Compound, Symmetry, Functional, Reciprocal dispersive power
NaNi3F7, C2/c, ML-r2SCAN shifted to the HSE06 gap, 70
CsCu2BrCl2, P21/m, ML-r2SCAN+rVV10 shifted to the HSE06 gap, 30.1
Na3PbF7, Cm, ML-r2SCAN shifted to the HSE06 gap, 43.3
TaSc(AsO4)2, C2/m, ML-r2SCAN shifted to the HSE06 gap, 31.5
SrHoFeO4, I4mm, ML-r2SCAN+U shifted to the HSE06 gap, 23.1
C4Br16Cl6N2Ti, Pnnm, ML-r2SCAN+rVV10 shifted to the HSE06 gap, 11.5
C10H8MnN14, P-1, ML-r2SCAN+rVV10 shifted to the HSE06 gap, 15.7
RbNa3Pa4O12, Im-3, ML-r2SCAN shifted to the HSE06 gap, 35.8
Sr2Mn(BO3)2, P42/m, ML-r2SCAN+U shifted to the HSE06 gap, 54.4
Ac2AlVO6, P21/c, ML-r2SCAN+U shifted to the HSE06 gap, 38.0
MgMnZnMoF9, P-31c, ML-r2SCAN+U shifted to the HSE06 gap, 61.9
C5H4Br2S4, P21/c, ML-r2SCAN+rVV10 shifted to the HSE06 gap, 11.2